Rough figures, taken from calculations and perturbed at random

polar orthorhombic HfO2 (Pca21), C(O)–La(Hf) complex
functional: approximate HSE06
complex binding energy (positive means attraction) for C(O)•• + La(Hf)′ → (C(O)–La(Hf))•: 1.03 eV

wurtzite GaN (P63mc), Be on Ga's site next to Cd on Ga's site
functional: approximate HSE06
remark: the host may rearrange around Be_Ga–Cd_Ga(+1)
complex binding energy (positive means attraction) for Be(Ga)× + Cd(Ga)• → (Be(Ga)–Cd(Ga))•: 0.56 eV